Task: estimate the ML-r2SCAN+rVV10 result for SnFeAg$_2$S$_4$ (No. 115) (remark: without LO-TO splitting).
Answer: highest optical phonon frequency at Γ 342 cm⁻¹

Q: What does ML-r²SCAN give for GaCoBa (No. 11) (remark: without LO-TO splitting)?
A: The highest optical phonon frequency at Γ is 272 cm⁻¹.

Q: What does ML-r²SCAN give for Ni$_{20}$HfB$_6$P$_5$ (No. 12) (remark: without LO-TO splitting)?
A: The highest optical phonon frequency at Γ is 640 cm⁻¹.

Q: What does ML-r²SCAN give for TlCsF$_6$ (No. 148) (remark: without LO-TO splitting)?
A: The highest optical phonon frequency at Γ is 555 cm⁻¹.

Q: What does ML-r²SCAN give for Hf2N2S (P-3m1) (remark: without LO-TO splitting)?
A: The highest optical phonon frequency at Γ is 616 cm⁻¹.

Q: What does ML-r²SCAN give for Co3Ga7 (Im-3m) (remark: without LO-TO splitting)?
A: The highest optical phonon frequency at Γ is 294 cm⁻¹.

Task: estimate the ML-r2SCAN+rVV10 result for Ga$_2$Se$_2$S (No. 41) (remark: without LO-TO splitting).
Answer: highest optical phonon frequency at Γ 377 cm⁻¹

Q: What does ML-r2SCAN+U give for SnHg$_{15}$Cu$_{32}$O$_{64}$ (No. 82) (remark: without LO-TO splitting)?
A: The highest optical phonon frequency at Γ is 675 cm⁻¹.

Task: estimate the ML-r2SCANh result for Pt2GeO6 (Pnnm) (remark: without LO-TO splitting).
Answer: highest optical phonon frequency at Γ 772 cm⁻¹

Q: What does ML-r2SCAN+U give for InFeMnO$_4$ (No. 62) (remark: without LO-TO splitting)?
A: The highest optical phonon frequency at Γ is 667 cm⁻¹.

Q: What does ML-HSE06 give for HfSi$_7$O$_{16}$ (No. 152) (remark: without LO-TO splitting)?
A: The highest optical phonon frequency at Γ is 1218 cm⁻¹.

Q: What does ML-r²SCAN give for LaNb3O9 (C2221) (remark: without LO-TO splitting)?
A: The highest optical phonon frequency at Γ is 921 cm⁻¹.

Q: What does ML-r²SCAN give for double perovskite WCaSr$_2$O$_6$ (No. 14) (remark: without LO-TO splitting)?
A: The highest optical phonon frequency at Γ is 813 cm⁻¹.

Q: What does ML-r2SCAN+U give for TiGa$_2$MnO$_6$ (No. 146) (remark: without LO-TO splitting)?
A: The highest optical phonon frequency at Γ is 695 cm⁻¹.

Q: What does ML-r2SCAN+U give for Fr4Mn4Sn3Cl24 (R-3) (remark: without LO-TO splitting)?
A: The highest optical phonon frequency at Γ is 323 cm⁻¹.

Task: estimate the ML-r2SCAN+U result for V$_4$Sr$_2$O$_9$ (No. 46) (remark: without LO-TO splitting).
Answer: highest optical phonon frequency at Γ 786 cm⁻¹